Machine-learning estimates, not calculations

Within ML-HSE06, a complex of vanadium in an interstitial position and vanadium in an interstitial position in elemental silicon-I (remark: shallow levels aren't counted) is found to have a (0/+) charge transition level above the VBM of 0.73 eV.

A complex of Br on the O site and N on the O site in rutile SnO2 [P42/mnm] was studied in ML-estimated HSE06, where its defect-pair binding energy for Br_O(+1) + N_O(+5) → Br_O–N_O(+6) equals -1.07 eV.

Within ML-HSE06, gold on the silicon site next to a gold atom occupying a silicon site in SiGe, ordered as zinc blende (the real alloy is random) (remark: shallow levels aren't counted) is found to have a transition level above valence band (0/-1) of 0.38 eV.

A Cl atom at an interstitial site beside In on the La site in rhombohedral LaAlO3 was studied in ML-HSE06, where its stabilization energy of the pair in In_La(0) + Cl_i(0) → In_La–Cl_i(0) equals 0.58 eV.

Indium replacing a gallium atom paired with strontium substituting for gallium in β-Ga2O3 was studied in surrogate HSE06 (remark: shallow levels aren't counted), where its transition level above valence band (+1/0) equals 0.6 eV.

The nearest-neighbour configuration of substitutional Mg on the Si site and Te occupying one O site in alpha-quartz SiO2 [P3221] was studied in surrogate HSE06, where its binding energy (positive if they attract) (Fermi level at the valence band's top) equals 6.85 eV.

Within ML-estimated HSE06, Ca on the In sublattice in the first coordination shell of substitutional Zn on the In site in bixbyite In2O3 is found to have a binding energy (attraction positive) for Ca_In(0) + Zn_In(+1) → Ca_In–Zn_In(+1) of 1.09 eV.

Within surrogate HSE06, substitutional Ta on the Mo site and the Na_Mo substitutional defect side by side in molybdenite (MoS2) [P63/mmc] (remark: shallow levels aren't counted) is found to have a transition level above valence band (-1/-2) of 0.47 eV.

Ba on the Zr site paired with In substituting for Zr in monoclinic ZrO2 [P21/c] was studied in ML-predicted HSE06, where its binding energy (positive if they attract) (Ba_Zr(+1) + In_Zr(-1) → Ba_Zr–In_Zr(0)) equals 0.96 eV.

One Fe atom in place of a host Ga atom as a nearest neighbour of the Mg-on-Zn substitution in InGaZnO4 [P2/m] (an ordered alloy) was studied in ML-predicted HSE06, where its energy released by the reaction Fe_Ga(-1) + Mg_Zn(0) → Fe_Ga–Mg_Zn(-1) equals 0.04 eV.

Within estimated HSE06, N occupying one C site in the first coordination shell of a single Fe interstitial in 3C-SiC is found to have a fixed-charge binding energy (q = +2) of -0.47 eV.

A Zn atom occupying a Ga lattice site adjacent to vanadium at an interstitial site in GaAs was studied in surrogate HSE (remark: shallow levels aren't counted), where its transition level above valence band (+1/0) equals 0.77 eV.

Within ML-HSE06, a complex of a vacancy on the Al site and a C_i interstitial in wurtzite AlN (remark: shallow levels aren't counted) is found to have a +3/+1 transition level relative to the CBM (downward) of 4.79 eV.

Within surrogate r2SCAN, the -3 state of Ni on Zn moving with a neighbouring V_Zn in ZnS [F-43m] (zinc-blende) is found to have a migration energy of 1.25 eV.

Within ML-estimated r2SCAN, Co(i) [+2] in polar orthorhombic HfO2 is found to have an activation energy for migration of 2.82 eV.

Within ML-estimated HSE06, a nearest-neighbor pair of a sodium interstitial and phosphorus at a germanium site in germanium is found to have a binding energy (attraction positive) for P_Ge(+1) + Na_i(+1) → P_Ge–Na_i(+2) of -0.36 eV.

Substitutional Nb on the Mg sublattice next to a H_i interstitial in rock-salt MgO was studied in surrogate HSE06, where its fixed-charge binding energy for Nb_Mg(0) + H_i(+1) → Nb_Mg–H_i(+1) equals 1.6 eV.

Within ML-HSE06, a nearest-neighbor pair of interstitial sodium and a Zr_Al substitution in alpha-Al2O3 is found to have a binding energy with the Fermi level at the valence band's top of -0.3 eV.

Within ML-estimated HSE06, an O_C substitution paired with Pt at a C site in diamond (remark: shallow levels aren't counted) is found to have a ε(+1/0) − E_V of 1.44 eV.

Sn at a B site beside a N atom occupying a B site in h-BN [P63/mmc] was studied in ML-estimated HSE06, where its binding energy of the complex formed via N_B(0) + Sn_B(-1) → N_B–Sn_B(-1) equals 1.35 eV.

Al_i, q = +1 in GeO2 (rutile) was studied in surrogate r2SCAN, where its energy barrier for diffusion (excluding formation) equals 1.38 eV.

Within surrogate HSE06, substitutional Ge on the Sn sublattice next to substitutional S on the O sublattice in alpha-SnO [P4/nmm] is found to have an energy lowering upon pairing, Ge_Sn(0) + S_O(0) → Ge_Sn–S_O(0) of 0.03 eV.

Within ML-estimated HSE06, a complex of Sn on the Ga site and Y at a Ga site in wurtzite GaN [P63mc] is found to have an energy released by the reaction Sn_Ga(+1) + Y_Ga(0) → Sn_Ga–Y_Ga(+1) of -0.03 eV.

Within surrogate HSE06, the Be_Ti-H_i complex in rutile (TiO2) is found to have a charge-conserving binding energy for Be_Ti(-2) + H_i(0) → Be_Ti–H_i(-2) of 0.29 eV.

F in place of one P atom beside F in place of one P atom in zinc-blende InP [F-43m] was studied in ML-predicted HSE06, where its binding energy evaluated at the valence band's top equals -0.54 eV.

P-site N with an adjacent P vacancy with charge -3 in zinc-blende GaP was studied in ML-estimated r2SCAN, where its energy barrier for diffusion (excluding formation) equals 2.78 eV.

Ge substituting for Si next to In in place of one Si atom in β-Si3N4 was studied in ML-HSE06 (remark: shallow levels aren't counted), where its transition level above valence band (-1/-3) equals 5.06 eV.

Within surrogate r2SCAN, S migration by the interstitial mechanism in ZrSiO4 [I41/amd] (zircon-type, charge 0) is found to have a diffusion barrier of 0.52 eV.

The Ta_Sc-Li_i complex in bixbyite Sc2O3 was studied in ML-HSE06 (remark: shallow levels aren't counted), where its (+2/+1) level measured from the valence band maximum equals 4.38 eV.

Within ML-HSE06, the nearest-neighbour configuration of a single Cu interstitial and F on the O sublattice in hexagonal La2O3 (remark: shallow levels aren't counted) is found to have a ε(0/-2) above the valence band maximum of 4.87 eV.